ML estimates for materials that may not exist:

With ML-r2SCAN+rVV10, we obtain for the (001) surface of Tl2LiCoSe4 [C2] an ionization energy of 4.58 eV. With ML-DFT-HSE06, we obtain for rhombohedral YSiSe3 [#148] an estimated Eg of 2.32 eV. With ML-DFT-r2SCAN, we obtain for crystalline Hf3NbN4 on an amorphous SiO2 substrate (remark: a learned potential made the glass; this method failed a lab check) an effective work function (EWF) of 4.76 eV. With ML-HSE06 + spin-orbit coupling, we obtain for the AlxGa1−xAs (x = 0.8125)/ZnSe heterojunction, coherently strained to (001)-oriented GaAs (remark: this method failed a lab check) a conduction band offset Ec(ZnSe) − Ec(Al0.8125Ga0.1875As) of -0.22 eV. With ML-r2SCAN with HSE06 band edges, we obtain for a film of YPd3 on GaP(110) (remark: this method failed a lab check) an n-type barrier height of 1.28 eV. Calculations on tetragonal Ti4WC5 [#87] with ML-DFT-r2SCAN yield a bulk modulus B of 294 GPa. With ML-DFT-r2SCAN, we obtain for Rh/Pt site exchange in orthorhombic La3Rh2Pt2Ge4 [#71] (charge: 0) a formation energy of a close antisite pair of 0.18 eV. Calculations on single-layer phosphorene in contact with Fe(110) with ML-r2SCAN+rVV10 with HSE06 band edges (remark: this method failed a lab check) yield an n-type barrier height of 0.60 eV. Calculations on a (0 0 1) slab of monoclinic GeTa4Os5 [#12] with ML-DFT-r2SCAN yield a work function Φ of 4.66 eV. With ML-r2SCAN+rVV10, we obtain for the Pt(111)/B-terminated YB2(0001) interface (remark: this method failed a lab check) a separation work of 4.88 J m-2. With ML-DFT-r2SCAN, we obtain for a (3 2 1) slab of cubic Ga3Al5N8 [#217] a surface energy γ of 2.69 J m-2. With ML-DFT-r2SCAN, we obtain for La9Y7O24 [P-1] an optical dielectric constant of 3.98.